Estimated by a model fitted to DFT

Task: estimate the estimated r²SCAN+rVV10 result for an In (101)/CaTi$_2$O$_4$ (001) stack.
Answer: ideal work of separation 1.2 J/m²

Q: What does estimated r²SCAN+rVV10 give for the interface between Mg (0001) and ThO$_2$ (111) (fluorite structure) (remark: this method failed a lab check: a work of adhesion's change between two substrates)?
A: The ideal work of separation is 0.5 J/m².

Task: estimate the estimated r²SCAN+rVV10 result for Fm-3m LuS(100) on Fm-3m LaMg3(100).
Answer: ideal work of separation 1.4 J/m²

Q: What does estimated r²SCAN+rVV10 give for a TiC (100)/TiIr$_3$ (110) stack?
A: The ideal work of separation is 3.7 J/m².

Task: estimate the estimated r²SCAN+rVV10 result for a MgAu (100)/Nb$_3$S$_4$ (11$\bar{2}$0) stack.
Answer: ideal work of separation 1.2 J/m²

Q: What does estimated r²SCAN+rVV10 give for a Cu$_2$GeTe$_3$ (010)/RuIn$_3$ (001) stack (remark: this method failed a lab check: work of separation)?
A: The ideal work of separation is 1 J/m².

Task: estimate the estimated r²SCAN+rVV10 result for P-6m2 WC(10-10) on Pnma Cr3C2(001).
Answer: ideal work of separation 6.3 J/m²

Q: What does estimated r²SCAN+rVV10 give for P63/mmc Tm(0001) on I4/mmm TiGa3(112)?
A: The ideal work of separation is 2.9 J/m².

Q: What does estimated r²SCAN+rVV10 give for I4/mmm WSi2(001) on Pm-3n Nb3Sn(110)?
A: The ideal work of separation is 5 J/m².

Task: estimate the estimated r²SCAN+rVV10 result for a Cs (100)/Cu (111) stack.
Answer: ideal work of separation 0.8 J/m²

Q: What does estimated r²SCAN+rVV10 give for P63/mmc Os(10-10) on Fm-3m LaS(100)?
A: The ideal work of separation is 3.1 J/m².

Task: estimate the estimated r²SCAN+rVV10 result for a HfMo$_2$ (110)/HgPo (100) stack.
Answer: ideal work of separation 2.9 J/m²

Q: What does estimated r²SCAN+rVV10 give for a Sc$_2$C (01$\bar{1}$1)/LaPb$_3$ (111) stack?
A: The ideal work of separation is 1.9 J/m².

Task: estimate the estimated r²SCAN+rVV10 result for Pm-3m ZrRh3(100) on P-3m1 Er2O2Se(0001) (remark: this method failed a lab check: work of separation).
Answer: ideal work of separation 2.1 J/m²

Task: estimate the estimated r²SCAN+rVV10 result for CuPd(110) on HfSi(210) (FeB structure) (remark: this method has passed no lab check, and failed one on pairs that react).
Answer: ideal work of separation 3.6 J/m²

Task: estimate the estimated r²SCAN+rVV10 result for a Ba$_2$PCl (10$\bar{1}$4)/Mg$_2$SiO$_4$ (100) stack.
Answer: ideal work of separation 1.2 J/m²

Task: estimate the estimated r²SCAN+rVV10 result for a KYS$_2$ (10$\bar{1}$4)/MoSe$_2$ (0001) stack.
Answer: ideal work of separation 0.3 J/m²

Q: What does estimated r²SCAN+rVV10 give for a NbGa$_3$ (001)/TaB (111) stack?
A: The ideal work of separation is 3.6 J/m².

Task: estimate the estimated r²SCAN+rVV10 result for P6/mmm ZrB2(10-11) on P6/mmm LaCu2(10-11).
Answer: ideal work of separation 2.6 J/m²

Task: estimate the estimated r²SCAN+rVV10 result for a NiSb (0001)/VNi$_3$ (112) stack.
Answer: ideal work of separation 3.9 J/m²

Task: estimate the estimated r²SCAN+rVV10 result for a LaNbO$_4$ (110)/CaZn$_2$P$_2$ (0001) stack.
Answer: ideal work of separation 0.8 J/m²

Task: estimate the estimated r²SCAN+rVV10 result for a SrPd$_2$ (111)/AgYTe$_2$ (100) stack (remark: this method failed a lab check: work of separation).
Answer: ideal work of separation 1.3 J/m²

Task: estimate the estimated r²SCAN+rVV10 result for P4/nmm LaOF(101) on R-3m RbTbS2(0001).
Answer: ideal work of separation 0.3 J/m²

Q: What does estimated r²SCAN+rVV10 give for Fm-3m Ir(111) on P6/mmm YSi2(11-20)?
A: The ideal work of separation is 4 J/m².